According to ML-r2SCAN+rVV10, a neutral vacant P site in Nd2PC [C2/m, #12] (P-rich) has a ΔE_f of 3.01 eV. At the ML-r2SCAN+rVV10 level, a neutral vacant S site in Nb2PS10 [P21212, #18] (S-rich) shows a ΔE_f of 0.99 eV. At the ML-r2SCAN level, a neutral vacant Y site in Y4MnOSe6 [P63mc, #186] (Y-rich) shows a ΔE_f of 6.84 eV. According to ML-r2SCAN, a neutral vacant Mn site in Mn5Sn2 [R-3m, #166] (Mn-rich) has a ΔE_f of 0.35 eV. According to ML-r2SCAN, a neutral vacant S site in FeGaS [Cmcm, #63] (S-rich) has a ΔE_f of 2.70 eV. At the ML-r2SCAN level, a neutral vacant O site in LuYAl2O6 [Ibca, #73] (O-rich) shows a ΔE_f of 6.77 eV. According to ML-r2SCAN, a neutral Pt vacancy in Y3Mg3PdPt2 [P-62m] (Pt-rich) has a ΔE_f of 3.02 eV. At the ML-PBEsol level, a neutral vacant Ti site in Ti2NbAl5 [Cmcm, #63] (Ti-rich) shows a ΔE_f of 2.07 eV. At the ML-r2SCAN level, a neutral vacant Ba site in BaMn2Ge2 [I4/mmm, #139] (Ba-rich) shows a ΔE_f of 3.55 eV. According to ML-r2SCAN, a neutral Se vacancy in La(SeO4)F [C2/m] (Se-rich) has a ΔE_f of 6.52 eV. At the ML-r2SCAN+rVV10 level, a neutral S vacancy in LiAg2SbSeS3 [P1] (S-rich) shows a ΔE_f of 1.05 eV. According to ML-r2SCAN+U, a neutral vacant O site in SrGeTi2O6 [R3, #146] (O-rich) has a ΔE_f of 5.38 eV. At the ML-r2SCAN level, a neutral Ni vacancy in Mg3NiB4 [Immm] (Ni-rich) shows a ΔE_f of 2.14 eV. According to ML-r2SCAN+rVV10, a neutral Na vacancy in NaMg2InTe4 [I-42m] (Na-rich) has a ΔE_f of 2.72 eV. According to ML-r2SCAN, a neutral vacant N site in Zr2CoN [Cmcm, #63] (N-rich) has a ΔE_f of 3.93 eV. According to ML-r2SCAN+U, a neutral vacant O site in Co2HfSnO6 [P21/c, #14] (O-rich) has a ΔE_f of 4.61 eV. At the ML-r2SCAN level, a neutral vacant N site in B2N [P-3m1, #164] (N-rich) shows a ΔE_f of 5.35 eV. According to ML-r2SCAN, a neutral vacant O site in La4MgTi3O12 [P-1, #2] (O-rich) has a ΔE_f of 6.43 eV. At the ML-r2SCAN level, a neutral vacant Bi site in BiPt5 [Cmmm, #65] (Bi-rich) shows a ΔE_f of 0.85 eV. According to ML-r2SCAN, a neutral O vacancy in BaSrTaCoO6 [P-1] (O-rich) has a ΔE_f of 3.54 eV. At the ML-r2SCAN level, a neutral Ga vacancy in Dy3TiGa9O20 [Imma] (Ga-rich) shows a ΔE_f of 8.25 eV. At the ML-r2SCAN level, a neutral vacant Y site in Y4Zn9Ge6Pt36Rh10 [R3, #146] (Y-rich) shows a ΔE_f of 5.17 eV. At the ML-r2SCAN level, a neutral vacant Ti site in Ti2Pt3Ag [Pmma, #51] (Ti-rich) shows a ΔE_f of 2.69 eV. At the ML-r2SCAN+rVV10 level, a neutral vacant S site in KAlP2S7 [C2, #5] (S-rich) shows a ΔE_f of 1.03 eV. At the ML-r2SCAN+rVV10 level, a neutral vacant Rh site in AgSbTe3RhS [R-3m, #166] (Rh-rich) shows a ΔE_f of 1.92 eV. According to ML-r2SCAN+U, a neutral vacant O site in Sr14NiMnO16 [P4/mmm, #123] (O-rich) has a ΔE_f of 5.55 eV. At the ML-r2SCAN level, a neutral Ca vacancy in CaPt4Sn2 [P42/mnm] (Ca-rich) shows a ΔE_f of 3.61 eV. At the ML-r2SCAN level, a neutral vacant Mn site in Lu8Mn2Te7S7 [Cc, #9] (Mn-rich) shows a ΔE_f of 1.57 eV. According to ML-r2SCAN+rVV10, a neutral vacant S site in La3PaS7 [Cmcm, #63] (S-rich) has a ΔE_f of 3.54 eV. At the ML-r2SCAN level, a neutral vacant As site in SrRhAs [P63/mmc, #194] (As-rich) shows a ΔE_f of 3.32 eV. According to ML-r2SCAN, a neutral vacant O site in Sc4HfSiO4(PO4)4 [Imma, #74] (O-rich) has a ΔE_f of 4.76 eV. At the ML-r2SCAN level, a neutral O vacancy in V3Al2O [P4132] (O-rich) shows a ΔE_f of 5.14 eV.